Machine-learning estimates, not calculations

compound, functional, remark, work of separation (WoS) [J m-2]
Pm-3m PdCu3(110) on Pa-3 MgSe2(110), ML-predicted r2SCAN+rVV10, this method failed a lab check: work of separation, 2.13